Properties predicted by machine learning (not first-principles results):

| Compound | Space group | Case | Method | Defect formation energy E_form of a closely spaced antisite pair [eV] |
|---|---|---|---|---|
| intermetallic ScCu2In | No. 225 | paired Cu-on-Sc and Sc-on-Cu antisites, charge: 0 | ML-r2SCAN | 1.86 |
| niobium palladium phosphide (NbPdP) | No. 62 | paired Nb-on-Pd and Pd-on-Nb antisites, charge: 0 | ML-r2SCAN | 2.13 |
| BaGe2As2 | No. 105 | paired Ge-on-Ba and Ba-on-Ge antisites, charge: 0 | ML-r2SCAN+rVV10 | 3.24 |
| La3TaO7 | Cmcm | La and Ta on each other's sites, charge: 0 | ML-r2SCAN | 2.35 |
| intermetallic WPd12 | No. 204 | paired Pd-on-W and W-on-Pd antisites, charge: 0 | ML-r2SCAN | 0.65 |
| Sr7MnFe2Sb4S20 | No. 7 | paired Sr-on-Sb and Sb-on-Sr antisites, charge: 0 | ML-r2SCAN | 1.14 |
| lanthanum manganese gallium oxide (LaMn3Ga4O12) | No. 204 | paired Ga-on-Mn and Mn-on-Ga antisites, charge: 0 | ML-r2SCAN+U | 1.24 |
| Ce4AmO10 | I4/mmm | Am and Ce on each other's sites, charge: 0 | ML-r2SCAN | 0.48 |
| LaAl3Pd8Pt15 | I4/mmm | Pt and Pd on each other's sites, charge: 0 | ML-r2SCAN | -0.08 |
| Cs6Hf2SnBi10As2 | No. 160 | paired Hf-on-Cs and Cs-on-Hf antisites, charge: 0 | ML-r2SCAN+rVV10 | 2.98 |
| scandium nickel nitride (Sc3NiN4) | No. 71 | paired Ni-on-Sc and Sc-on-Ni antisites, charge: 0 | ML-r2SCAN | 2.26 |
| Ni3V2O8 | P-1 | Ni and V on each other's sites, charge: 0 | ML-r2SCAN | 2.72 |
| intermetallic MgAg2 | No. 227 | paired Ag-on-Mg and Mg-on-Ag antisites, charge: 0 | ML-r2SCAN | 0.68 |
| cesium strontium neptunium oxide (Cs2Sr3Np12O34) | No. 29 | paired Sr-on-Np and Np-on-Sr antisites, charge: 0 | ML-r2SCAN | 1.86 |
| Cu8Se7S | No. 216 | paired S-on-Se and Se-on-S antisites, charge: 0 | ML-r2SCAN | 0.02 |
| Ba8SiTi7O24 | I4mm | Ti and Si on each other's sites, charge: 0 | ML-r2SCAN | -0.19 |